Estimates from a network trained on simulations for possibly hypothetical materials

ML-r2SCAN with HSE06's shift gives amorphous Zr75Si25 oxide (remark: a learned potential made the glass; this method failed a lab check) a predicted Tauc band gap of 5.28 eV.
ML-r2SCAN+rVV10 gives Ba2 H2 K1 O4 Tl1 (#63) a bulk modulus of 40.1 GPa.